Estimated by a model fitted to DFT

| Formula | Space group | Case | Method | Remark | Result |
|---|---|---|---|---|---|
| β-Ga2O3 | - | Si on O's site next to Y on Ga's site | estimated HSE06 | shallow levels aren't counted | transition level above valence band (0/-1) 3.56 eV |
| wurtzite GaN | P63mc | B on Ga's site next to interstitial Co | surrogate HSE06 | shallow levels aren't counted | +3/+2 level, VBM-referenced 0.55 eV |
| monoclinic HfO2 | - | I_O-Hf_i pair | ML-HSE06 | shallow levels aren't counted | thermodynamic +4/+3 level above the valence band 3.41 eV |
| wurtzite ZnO | - | substitutional Te on the O site adjacent to the Br-on-O substitution | surrogate HSE06 | shallow levels aren't counted | position of the +2/+1 level above the VBM 0.25 eV |
| 4H-SiC | - | interstitial hydrogen beside a germanium atom occupying a silicon site | ML-HSE06 | shallow levels aren't counted | +1/-1 thermodynamic level (from VBM) 1.85 eV |
| α-Al2O3 | - | In at a site normally held by Al and substitutional Mg on the Al site side by side | ML-predicted HSE06 | shallow levels aren't counted | transition level above valence band (-1/-3) 8.1 eV |
| silicon | - | 1NN complex of P on the Si sublattice with interstitial Cu | ML-HSE06 | shallow levels aren't counted | energy of the +2/+1 transition above the valence band top 0.53 eV |
| bixbyite In2O3 | Ia-3 | S on O's site next to S on O's site | ML-estimated HSE06 | shallow levels aren't counted | transition level above valence band (+2/0) 1.95 eV |